| Crystal | Symmetry | Method | Result |
|---|---|---|---|
| Y3VZnCrO10 | C2 | ML-r2SCAN+U | stiffness matrix element C44 55.4 GPa |
| Ra18ThPo2O24 | P-1 | ML-r²SCAN | calculated density 8.42 g/cm^3 |